Nb4TlS2 (I4/mmm) was studied in ML-DFT-PBEsol, where its elastic shear modulus equals 41.4 GPa. Within ML-r2SCAN+rVV10 with HSE06 band edges, a native Sc interstitial (Sc_i) in scandium(III) selenide (Sc2Se3) (Pnma) (at the defect's most favorable μ limit) (remark: further charges may be stable) is found to have a formation energy ΔEf with the Fermi level at the center of the bandgap of 0.41 eV. a-Ge31Te19S50 was studied in ML-r2SCAN with HSE06's shift (remark: a learned potential made the glass; this method failed a lab check), where its predicted Tauc gap equals 1.32 eV. Within an ML model of the study of adsorption in HSE06+D4 (starting from r2SCAN's structures), the (10-14) surface of Sr8AuN4 (R-3m) is found to have a F* adsorption energy ΔE_ads (hybrid DFT, HSE06+D4) of -3.07 eV. Within ML-r2SCAN+rVV10, a-(SnO2)0.835(Nb2O5)0.049(Ga2O3)0.049(ZrO2)0.066 (remark: a learned potential made the glass) is found to have an energy of formation of -1.98 eV per atom. Within ML-DFT-r2SCAN, Y3Cr2In4 (C2/m) is found to have an elastic shear modulus of 40.5 GPa. Within ML-r2SCAN with HSE06 band edges, Ca on the K site (Ca_K) in potassium calcium niobate (KCa2Nb3O10) (P2_1) (at the defect's most favorable μ limit) (remark: further charges may be stable) is found to have a formation energy ΔEf with the Fermi level at the center of the bandgap of -1.47 eV. Within ML-r2SCAN+rVV10, Cs2SiTe2Se (C2/m) is found to have an E_form of -0.96 eV per atom.